Neural-network predictions for materials that may not exist (not first-principles results)

Within ML-r²SCAN+rVV10 with HSE06 band edges, ZrS₂(0001)/GaAs(111)B, coincidence cell 2 is found to have a valence offset (film less substrate) of -1.37 eV.
Within ML-r²SCAN+rVV10 with HSE06 band edges, P4/nmm LaCuOSe(102) on P63mc GaN(10-10) is found to have a valence offset (film less substrate) of 1.46 eV.
Within ML-r²SCAN+rVV10 with HSE06 band edges, InGaO₃(101̄0)/ilmenite-type CaSnO₃(011̄2) is found to have a valence offset (film less substrate) of 0.41 eV.
Within ML-r²SCAN+rVV10 with HSE06 band edges, KPrO₂(0001)/PbSe(110) (remark: 4f levels left out) is found to have a valence offset (film less substrate) of 0.12 eV.
Within ML-r²SCAN+rVV10 with HSE06 band edges, P-3m1 BaMg2P2(0001) on R-3c GaF3(0001) is found to have a valence offset (film less substrate) of 6.02 eV.
Fm-3m NaCl(110) on P63/mmc GaSe(0001) was studied in ML-r²SCAN+rVV10 with HSE06 band edges, where its valence offset (film less substrate) equals -2.15 eV.
Pnma Sr2Si(100) on Imma SiB3(010) was studied in ML-r²SCAN+rVV10 with HSE06 band edges, where its valence offset (film less substrate) equals 1.00 eV.
Within ML-r²SCAN+rVV10 with HSE06 band edges, Si₂N₂O(110)/Ca₄Sb₂O(001) is found to have a valence offset (film less substrate) of -3.12 eV.
PbZrO₃(001)/cubic La₂O₃(110) was studied in ML-r²SCAN+rVV10 with HSE06 band edges, where its valence offset (film less substrate) equals 0.57 eV.
Within ML-r²SCAN+rVV10 with HSE06 band edges, P21/c SrBiO3(011) on P63mc BeO(11-20) is found to have a valence offset (film less substrate) of 2.74 eV.
Within ML-r²SCAN+rVV10 with HSE06 band edges, I4/mcm TlInTe2(100) on Fm-3m MgS(100) is found to have a valence offset (film less substrate) of 0.46 eV.
Within ML-r²SCAN+rVV10 with HSE06 band edges, Ca₄P₂O(101)/InSe(0001) [P6₃/mmc] is found to have a valence offset (film less substrate) of 0.83 eV.
Within ML-r²SCAN+rVV10 with HSE06 band edges, CuScS₂(112̄0)/GdAlO₃(100) (remark: 4f levels left out) is found to have a valence offset (film less substrate) of 3.29 eV.
trigonal GeO₂(101̄0)/CdP₂(100), coincidence cell 2 was studied in ML-r²SCAN+rVV10 with HSE06 band edges, where its valence offset (film less substrate) equals -2.94 eV.
R-3m BaSiF6(10-10) on Ima2 Ba2In2O5(100) was studied in ML-r²SCAN+rVV10 with HSE06 band edges, where its valence offset (film less substrate) equals -4.93 eV.
CdCN₂(011̄2)/TiO₂(100) [P4₂/mnm] was studied in ML-r²SCAN+rVV10 with HSE06 band edges, where its valence offset (film less substrate) equals 1.55 eV.